Estimated by a model fitted to DFT

## ferroelectric orthorhombic hafnium(IV) oxide, iron–silicon defect pair (Fe_i–Si_Hf)
estimated HSE06 results
binding energy (positive if they attract) (Si_Hf(-2) + Fe_i(0) → Si_Hf–Fe_i(-2)): 1.06 eV

## 4H-carborundum, gold–silver defect pair (AuC–AgSi)
surrogate HSE06 results
remark: shallow levels aren't counted
transition level above valence band (-2/-3): 2.74 eV